Predictions of a model fitted to DFT for possibly hypothetical materials (not calculations)

| formula | symmetry | case | theory | remark | result |
|---|---|---|---|---|---|
| CuGa3Se5 | C222 | - | ML-DFT-r2SCAN | - | r2SCAN-calculated ε_inf 8.1 |
| a-(In2O3)0.51(Al2O3)0.49 | - | - | ML-DFT-r2SCAN | a learned potential made the glass | total dielectric constant (electronic + ionic) 12.3 |
| Nb5Ta5S16 | P63/mmc | - | ML-r2SCAN+rVV10 | - | predicted bandgap 0.00 eV |
| Mg8GaGeRhAu | P-4m2 | - | ML-PBEsol + spin-orbit coupling | - | intrinsic resistivity at 300 K 21.9 uOhm cm |
| 4H-SiC–B0.6Zn0.4O0.79N0.34 interface | - | - | ML-r2SCAN with hybrid band edges | a learned potential made the glass; this method failed a lab check | conduction-band offset ΔEc (barrier for electrons) 1.06 eV |
| Rb4Al10O19H4 | C2/c | - | ML-DFT-r2SCAN | - | average electron effective mass 0.47 m_0 |
| Ra2CuO3 | Immm | Ra migration by the vacancy mechanism, charge: 2, path: the easiest | ML-r2SCAN on a learned potential's paths | - | Em 1.38 eV |
| AlAu2Pt8 | C2/m | - | ML-DFT-r2SCAN | - | intraband plasma frequency 3.61 eV |
| β-(AlxIn1−x)2O3 (x = 0.75)/β-Al0.5In0.25Ga1.25O3 heterojunction, coherently strained to (001)-oriented β-Ga2O3 | - | - | an ML model of a dielectric-dependent hybrid + spin-orbit coupling | this method failed a lab check | VBM of β-Al1.5In0.5O3 relative to β-Al0.5In0.25Ga1.25O3 -0.34 eV |
| Os(0001)–ML InSe interface | - | - | ML-r2SCAN+rVV10 with HSE06 band edges | this method failed a lab check | n-type barrier height 0.74 eV |
| two-layer NbO2Br | - | - | ML-r2SCAN+rVV10 | this method failed a lab check | separation work 0.251 J/m2 |
| SnInBSe5 | P-1 | - | ML-r2SCAN+rVV10 | - | average electron effective mass 0.35 m_0 |
| Nb(110)–ML SnSe interface | - | - | ML-r2SCAN+rVV10 | - | unrelaxed W_sep 4.10 J/m2 |
| InAs0.0625P0.9375/In0.3125Ga0.6875P on GaAs(001) | - | - | ML-HSE06 + spin-orbit coupling | this method failed a lab check | CBM of In0.3125Ga0.6875P relative to InAs0.0625P0.9375 0.43 eV |
| CsRb2PaClO5 | P1 | - | ML-r2SCAN+rVV10 | - | average electron effective mass 16.5 m_0 |
| Sn3MgRh4Sr2 | P-4m2 | - | ML-DFT-r2SCAN | - | intraband plasma frequency 3.57 eV |